ML estimates for known or invented materials

Te4Mo (space group R-3m), (0001) surface / ML-r²SCAN+rVV10 / work function: 4.52 eV